Na₃VO₁₀S₂ [No. 4]
functional: ML-HSE06
electronic permittivity: 2.35

junction between BaTiO₃ and Ba₀.₅Sr₀.₅Hf₀.₇₅Ti₀.₂₅O₃ grown on Sr₀.₅Pb₀.₅SnO₃(001)
functional: an ML model of a dielectric-dependent hybrid + SOC
remark: this method failed a lab check
hole barrier from the first layer into the second: 0.62 eV

non-crystalline Ag-Sb-Ge (35 at.% Sb and 28 at.% Ge, balance Ag)
functional: ML-r²SCAN with HSE06's shift
remark: a learned potential made the glass; this method failed a lab check
estimated Tauc gap: 0.36 eV

junction between GaAs and GaAsSb (Sb content 93.75%) grown on InAs(001)
functional: ML-HSE06 + SOC
remark: this method failed a lab check
electron barrier from the first layer into the second: 0.65 eV

PbP₂Se₄ bilayer
functional: ML-r²SCAN+rVV10
remark: this method failed a lab check
work of separation: 0.268 J/m²

amorphous Al49Si46Ti5 oxide
functional: ML-r2SCAN
remark: a learned potential made the glass
estimated gap with tail states: 3.32 eV

amorphous Sb72Al16Zn12 oxide
functional: ML-r²SCAN+rVV10
remark: a learned potential made the glass
density: 5.58 g/cm³

Imma Zn2SnO4(001) [spinel (100)] on Fm-3m VN(100)
functional: ML-r²SCAN+rVV10
remark: this method failed a lab check
work of separation: 1.87 J/m²